Rough figures, taken from calculations and perturbed at random.

We consider a GaSb$_{0.3125}$As$_{0.6875}$/Al$_{0.6875}$In$_{0.3125}$As heterostructure, strained to InP (001), for which the approximate HSE06 + spin-orbit coupling hole barrier from the first layer into the second is 0.76 eV.
Density functional theory with approximate DFT (r2SCAN) puts the energy relative to the main interface site (in place of Si, in the interior of Si) for a substitutional S impurity (Ge or Si site) at the Si$_{0.75}$Ge$_{0.25}$-on-Si(110) interface (1.19 x 10^14 cm^-2) (remark: the alloy is an ordered stand-in) at about 0.08 eV.
We report the approximate hybrid DFT (HSE06) migration barrier (along [0 0 1]) for He migration by the interstitial mechanism in GeO2 (P42/mnm, rutile, charge 0) as about 0.82 eV.
Within the approximate DFT (r2SCAN) approximation, the segregation energy (from the interior of GaAs) for O_As at the Al$_{0.25}$Ga$_{0.75}$As/GaAs(001) interface (1.56 x 10^14 cm^-2) takes the value -0.4 eV.
The approximate DFT (r2SCAN) result for the transition level above valence band (-1/-2) of a germanium-site vacancy complexed with oxygen at an interstitial site ($\mathrm{V_{Ge}}$–$\mathrm{O_{i}}$) in zinc-blende GeSi (chemically ordered alloy) (remark: the host may rearrange around v_Ge–O_i(-1); v_Ge–O_i(-2) can rearrange into a lower defect; the host may rearrange around v_Ge–O_i(-2); v_Ge–O_i can rearrange into a lower defect) is about 0.77 eV.
We consider a Mg$_{0.375}$Cd$_{0.625}$S/Cd$_{0.375}$Zn$_{0.625}$Se heterostructure, strained to ZnS$_{0.3125}$Te$_{0.6875}$ (110), for which the approximate HSE06 + spin-orbit coupling hole barrier from the first layer into the second is -0.74 eV.
The short answer is that the approximate hybrid DFT (HSE06) metastable transition level below conduction band (+1/0) for F on O's site next to Sn on Ga's site in β-Ga2O3 (C2/m) is 0.81 eV.
For the conduction band offset (GaAs less Ge) of the heterojunction formed by GaAs on (110)-oriented Ge, approximate hybrid DFT (HSE06) yields 0.00 eV.
Note that the approximate DFT (r2SCAN) segregation energy (from the interior of Si0.75Ge0.25) for H as an interstitial at the interface of Si on Si0.75Ge0.25(001) (0.83×10¹⁴ per cm²) (remark: the alloy is an ordered stand-in) is about -0.06 eV.
Going by approximate hybrid DFT (HSE06), the binding energy (positive if they attract) (between neutral defects) for a substitutional beryllium dopant complexed with a substitutional beryllium dopant (BeC–BeC) in diamond (carbon) should be about 3.11 eV.
Approximate DFT (r2SCAN) predicts the migration barrier (in all three dimensions) for $\mathrm{He_{i}}$ migration in zinc-blende ZnS (charge state 0) to be about 0.93 eV.
Result for ZrS3 on ZrNCl (remark: this method failed a lab check: barrier for holes), approximate r2SCAN+rVV10 with HSE06 band edges level, hole barrier from the lower sheet into the upper: about -0.22 eV.
For the conduction band offset (Ge less Si0.25Ge0.75) of the interface of Ge on Si0.25Ge0.75(001) (remark: the alloy is an ordered stand-in), approximate DFT (r2SCAN) yields -0.03 eV.
